ML estimates for known or invented materials (not calculations)

| crystal | space group | case | theory | remark | result |
|---|---|---|---|---|---|
| Na4CuSi2O7 (001) surface | P-1 | from the bulk band edges | ML-r2SCAN | - | ionization potential 4.36 eV |
| Hf4Mg9Sc3Al8Ni24 | P4mm | - | ML-r²SCAN, quasi-harmonic to first order | - | r2SCAN-calculated average linear thermal expansivity at T = 300 K 12.4 10⁻⁶/K |
| amorphous Ta0.11Ge0.25Sb0.25S0.39 | - | - | ML-r²SCAN+rVV10 | a learned potential made the glass | modulus of elasticity in tension 36.8 GPa |
| amorphous Ge0.44Sb0.1Se0.26S0.2 | - | - | ML-r²SCAN+rVV10 | a learned potential made the glass | modulus of elasticity in tension 33.0 GPa |
| GdSn2GeRh (100) surface | C2/m | - | ML-RPBE | - | RPBE-calculated adsorption energy E_ads for CO -0.77 eV |
| Li2ReN3 (001) surface | Cmc21 | - | ML-r²SCAN+rVV10 | - | ionization potential 5.53 eV |
| Sr0.5Pb0.5Zr0.5Hf0.5O3–KSb0.75Ta0.25O3 heterointerface (substrate: LaAl0.75Lu0.25O3(001)) | - | - | an ML model of a dielectric-dependent hybrid + spin-orbit coupling | this method failed a lab check | hole barrier from Sr0.5Pb0.5Zr0.5Hf0.5O3 into KTa0.25Sb0.75O3 1.76 eV |
| CaSc2In2 | I4/mmm | - | ML-r2SCAN | - | formation energy per atom -0.42 eV per atom |
| TiZn12 | Fm-3m | - | ML-r²SCAN+rVV10, quasi-harmonic to first order | - | r2SCAN-calculated average linear thermal expansivity at T = 300 K 17.6 10⁻⁶/K |
| KTaP2O6(P2O7) | C2/c | - | ML-r2SCAN | - | incompressibility 30.5 GPa |
| amorphous Ge28S28Te44 | - | - | ML-r2SCAN | a learned potential made the glass | static dielectric constant 15.6 |
| amorphous Co0.52Ta0.2P0.28 | - | - | ML-r2SCAN | a learned potential made the glass | density 10.27 g cm⁻³ |